Machine-learning estimates, not calculations

formula & method & remark & work of separation [J/m²] \\
\hline
I41/amd Mo2N(001) on Pa-3 RuSe2(100) & ML-estimated r²SCAN+rVV10 & this method failed a lab check: work of separation & 2.21 \\
Fm-3m CaF2(110)/Pnma CaSnO3(010) interface & ML-estimated r²SCAN+rVV10 & - & 1.17 \\
I4/mmm NbPd3(001)/P6_3/mmc La(0001) interface & ML-estimated r²SCAN+rVV10 & - & 3.04 \\
Fd-3m YNi2(100)/Pm-3m LuPd(110) interface & ML-estimated r²SCAN+rVV10 & - & 2.91 \\
Pnma YAlO3(001)/Fm-3m Cs2TeCl6(110) interface & ML-estimated r²SCAN+rVV10 & - & 0.45 \\
Fd-3m LaRh2(111)/Pnma SnSe(100) interface & ML-estimated r²SCAN+rVV10 & this method failed a lab check: work of separation & 2.22 \\
I4/mcm Nb5Ge3(110) on P-31m BaSb2O6(10-11) & ML-estimated r²SCAN+rVV10 & this method failed a lab check: work of separation & 3.07 \\
P-6m2 TaN(11-20) on R-3m PtTe(0001) & ML-estimated r²SCAN+rVV10 & - & 1.59 \\
Fm-3m Ca(110)/P6_3/mmc AuSn(10-11) interface & ML-estimated r²SCAN+rVV10 & - & 2.49 \\
P-4m2 InGaAs2(100) [zincblende (110)]/F-43m CuI(100) interface & ML-estimated r²SCAN+rVV10 & - & 0.39 \\
I4/mmm MoSi2(110) on P63/mmc Ti3AlC2(0001) & ML-estimated r²SCAN+rVV10 & - & 4.69 \\
Fm-3m LaS(100)/I-4 ZnIn2Te4(100) interface & ML-estimated r²SCAN+rVV10 & this method failed a lab check: work of separation & 0.84 \\